| Crystal | Space group | Theory | Tensile modulus [GPa] |
|---|---|---|---|
| Ti3Al4V7CrB40 | No. 38 | ML-DFT (r2SCAN) | 453 |
| YMgGaFe | No. 51 | ML-DFT (r2SCAN) | 94 |
| In7Pd8Si4Sb4 | No. 119 | ML-r²SCAN+rVV10 | 82 |
| SrNd2Si2S7O | Cm | ML-DFT (r2SCAN) | 64 |